Estimates, from a fitted model

For each compound: ML-estimated refractive index; ML-estimated band-gap energy [eV]; ML-estimated polycrystalline Young's modulus [GPa]
CsK$_{2}$(OH)$_{3}$ = 1.55, 5.30, 28
WCoMg₂O₆ = 2.08, 2.57, 200
KNaSeO4 (P3m1) = 1.52, 5.00, 43
BaMg(GeO$_{3}$)$_{2}$ = 1.76, 4.89, 110
K$_{3}$TeBr$_{7}$ = 1.94, 2.28, 16
Na2SrAu2C5N6 = 1.78, 3.44, 27
Rb$_{13}$As$_{3}$Se$_{14}$ = 2.02, 1.96, 17
MgF2H4O2 = 1.41, 8.81, 59